Compound  Space group  System  Theory  Result
Ca2B12Sb7  P-6, No. 174  neutral V_Sb defect, Sb-rich  ML-r2SCAN  ΔEf 1.5 eV
Mg5ZnSb4  P3m1, No. 156  -  ML-r2SCANh  formation energy -0.4 eV atom⁻¹